Machine-learning estimates, not calculations

cubic indium oxide, interstitial Cr neighboring a P-on-In substitution by ML-predicted HSE06 (remark: shallow levels aren't counted) → transition level above valence band (+3/+2) 1.45 eV
2H-tungsten disulfide (space group P6₃/mmc), Lu-on-W substitution neighboring an In-on-W substitution by ML-estimated HSE06 (remark: shallow levels aren't counted) → transition level above valence band (-2/-3) 1.01 eV